Surrogate-model predictions for known or invented materials.

Compound  Symmetry  Functional  Remark  Estimated min. direct gap [eV]
CsNaCa4Nb6O20  P-1  ML-DFT-HSE06  -  4.02
AgAu$_3$Br$_4$  C2  ML-HSEsol  -  3.10
MnGa3O5  P212121  ML-DFT-HSE06  -  2.09
KPt(SeO$_4$)$_2$  C2/m  ML-DFT-HSE06  -  2.51
SrZnSi$_2$O$_6$  Cmc2$_1$  ML-GW (G0W0 from r2SCAN)  -  7.17
Si$_4$H$_{17}$C$_5$N$_9$  C2/c  ML-DFT-HSE06  -  5.64
BaScSbO$_5$  I4/mmm  ML-DFT-r2SCAN  -  3.02
Cs$_2$KHfOF$_5$  I4mm  ML-DFT-r2SCAN  -  5.44
C$_{10}$H$_7$F$_2$MnO$_2$  P$\bar{1}$  ML-DFT-HSE06  -  4.79
BaGeS$_2$  Pm  ML-DFT-r2SCAN  -  1.14
Ni2InAlS5  P-3m1  ML-r2SCAN+rVV10  -  1.03
CsClO$_4$  Fmm2  ML-DFT-r2SCAN  -  6.56
Sr6GdHo2Br21  I4/m  ML-DFT-HSE06  4f levels left out  4.93
Cs$_2$BaTiAt$_4$Br$_2$  P$\bar{4}$m2  ML-DFT-HSE06  -  2.62
Ba10N5Cl4F  R-3m  ML-GW (G0W0 from r2SCAN)  -  2.07
CaBi(AlO$_3$)$_2$  R$\bar{3}$  ML-DFT-r2SCAN  -  1.02
TlOsH$_2$Cl$_8$  C2/m  ML-r2SCAN+rVV10  -  0.90
LaGaZrO$_5$  P31m  ML-DFT-r2SCAN  -  4.14
BiIn$_2$ScS$_6$  C2/c  ML-r2SCAN+rVV10  -  1.93
Na12Li8Y15In5O40  R-3m  ML-DFT-HSE06  -  4.52
Li$_2$MgZrF$_8$  I$\bar{4}$  ML-DFT-HSE06  -  8.62
C$_4$H$_4$Sc$_6$S$_4$Zn  P2$_1$2$_1$2$_1$  ML-DFT-HSE06  -  2.00
ZnPoSb6Te9  R3  ML-r2SCAN+D4  -  0.53
Li$_2$CdHfF$_8$  I$\bar{4}$  ML-DFT-HSE06  -  8.53